Estimates from a network trained on simulations for real and hypothetical materials (not simulated directly):

We ran ML-r2SCAN on a-(SiO2)0.835(MgO)0.134(La2O3)0.031 (remark: a learned potential made the glass) and found that its predicted electronic band gap taking tail states into account is 4.42 eV. We ran ML-r2SCAN on a-(SiO2)0.592(Ta2O5)0.254(Y2O3)0.155 (remark: a learned potential made the glass) and found that its predicted electronic band gap taking tail states into account is 4.00 eV.